Machine-learning estimates for materials that may not exist:

compound; symmetry; method; remark; ω_max(Γ) [cm-1]
LaAlSe₂; Pm; ML-r2SCAN+rVV10; without LO-TO splitting; 338
BaSi2P2; P42mc; ML-HSEsol; without LO-TO splitting; 505
HfTi₂Fe₆O₁₅; Cmc2₁; ML-hybrid DFT (HSE06); without LO-TO splitting; 815
HfSc₄Fe₂CuTe₁₀; Pc; ML-r2SCAN+rVV10; without LO-TO splitting; 251
Sr₃ZnO₄; R-3c; ML-r2SCANh; without LO-TO splitting; 581
SrDy₂Fe₂O₇; I4/mmm; ML-DFT (r2SCAN); without LO-TO splitting; 694
ZrAg₃Ir₃O₁₄; Pnma; ML-DFT (r2SCAN); without LO-TO splitting; 736
CuCo2(PO4)2; P321; ML-r2SCAN+U; without LO-TO splitting; 1149
Pb₂GeF₈; C2/m; ML-DFT (r2SCAN); without LO-TO splitting; 603
Sr₄Zr₃O₁₀; Fmm2; ML-DFT (r2SCAN); without LO-TO splitting; 759
ZnBiGaO₄; R3m; ML-r2SCANh; without LO-TO splitting; 654
ScFeRuSn; C2/c; ML-DFT (r2SCAN); without LO-TO splitting; 255
gallium oxyhydroxide; Cmc2₁; ML-DFT (r2SCAN); without LO-TO splitting; 3320
C18H15CrNO3; P-1; ML-r2SCAN+rVV10; without LO-TO splitting; 3129
Na₆CdO₄; P6₃mc; ML-DFT (r2SCAN); without LO-TO splitting; 480
EuLu₄TlMo₄O₂₀; P-1; ML-DFT (r2SCAN); without LO-TO splitting; 939